Estimates for ideal, clean interfaces

Pd (111) in contact with ruthenium diboride-structured RuB₂ (210) / ML-estimated r2SCAN+rVV10 (remark: this method has passed no lab check, and failed one on pairs that react) / interfacial work of separation 3.96 J/m2
LaMg (110) deposited on GdScO₃ (001) / ML-estimated r2SCAN+rVV10 (remark: this method failed a lab check: work of separation) / interfacial work of separation 1.84 J/m2
Th (100) deposited on LaMg (110) / ML-estimated r2SCAN+rVV10 / interfacial work of separation 1.76 J/m2
HfRu (110) deposited on RbCaF₃ (110) / ML-estimated r2SCAN+rVV10 (remark: this method failed a lab check: work of separation) / interfacial work of separation 1.05 J/m2
V₂AlC (0001) deposited on Cu₂CdSiSe₄ (010) / ML-estimated r2SCAN+rVV10 (remark: this method failed a lab check: work of separation) / interfacial work of separation 2.55 J/m2
HoN (100) deposited on Cs₂S₃ (010) / ML-estimated r2SCAN+rVV10 / interfacial work of separation 0.4 J/m2
IrO₂ (110) deposited on SnF₃ (100) / ML-estimated r2SCAN+rVV10 (remark: this method failed a lab check: work of separation) / interfacial work of separation 1.14 J/m2
YB₄ (001) deposited on Hf₂N₂S (01-11) / ML-estimated r2SCAN+rVV10 (remark: this method failed a lab check: work of separation) / interfacial work of separation 1.7 J/m2
Cd (0001) deposited on BaCu₂O₂ (100) / ML-estimated r2SCAN+rVV10 (remark: this method failed a lab check: work of separation) / interfacial work of separation 0.92 J/m2
ZrRu (100) deposited on BPO₄ (100) / ML-estimated r2SCAN+rVV10 (remark: this method failed a lab check: work of separation) / interfacial work of separation 1.6 J/m2
Ti (0001) deposited on CaPtF₆ (11-20) / ML-estimated r2SCAN+rVV10 (remark: this method failed a lab check: work of separation) / interfacial work of separation 6.76 J/m2
KMgF₃ (100) deposited on AlP (110) / ML-estimated r2SCAN+rVV10 / interfacial work of separation 0.69 J/m2
K (100) deposited on MnTiO₃ (10-14) / ML-estimated r2SCAN+rVV10 (remark: this method failed a lab check: work of separation) / interfacial work of separation 0.86 J/m2
MgPdF₆ (01-12) deposited on Si₂N₂O (100) / ML-estimated r2SCAN+rVV10 / interfacial work of separation 2.51 J/m2
CuPd (110) in contact with Mg-terminated cubic perovskite-structured KMgF₃ (001) / ML-estimated r2SCAN+rVV10 (remark: this method failed a lab check: a work of adhesion's change between two substrates) / interfacial work of separation 0.6 J/m2
Cmcm Zr3AlN(010) on P-3m1 Mg3Sb2(10-11) / ML-estimated r2SCAN+rVV10 (remark: this method failed a lab check: work of separation) / interfacial work of separation 2.18 J/m2
Pm-3m Sr3SnO(100) on Pnma IrGe(001) / ML-estimated r2SCAN+rVV10 / interfacial work of separation 2.02 J/m2
BaWO₄ (001) deposited on tetragonal PbTiO₃ (100) / ML-estimated r2SCAN+rVV10 / interfacial work of separation 1.23 J/m2
R-3c InF3(0001) on Fm-3m Be2C(111) / ML-estimated r2SCAN+rVV10 / interfacial work of separation 2.09 J/m2
Mo (110) deposited on SmSI (0001) / ML-estimated r2SCAN+rVV10 (remark: this method failed a lab check: work of separation) / interfacial work of separation 0.79 J/m2
La₂BiO₂ (101) deposited on RbTbSe₂ (0001) / ML-estimated r2SCAN+rVV10 (remark: this method failed a lab check: work of separation) / interfacial work of separation 0.54 J/m2
cubic La (100) deposited on La₂BiO₂ (101) / ML-estimated r2SCAN+rVV10 / interfacial work of separation 2.12 J/m2
Cmcm ZrSi2(010) on P4/mmm MnGa(001) / ML-estimated r2SCAN+rVV10 / interfacial work of separation 3.66 J/m2
V₂AlC (0001) deposited on BaZnF₄ (110) / ML-estimated r2SCAN+rVV10 (remark: this method failed a lab check: work of separation) / interfacial work of separation 1.67 J/m2